Machine-learning estimates, not calculations

Fm-3m Pd(110) on F-43m ScPtSb(110) was studied in ML-predicted r²SCAN+rVV10 (remark: this method failed a lab check: work of separation), where its work of separation equals 3.2 J/m².